Machine-learning estimates for materials that may not exist:

[ML-r2SCAN+U shifted to the HSE06 gap] BiGa₃(BO₃)₄ in P3₁21, No. 152: Abbe number = 42.7
[ML-r2SCAN shifted to the HSE06 gap] KHfO₃(IO₃) in P2₁/c, No. 14: Abbe number = 36.5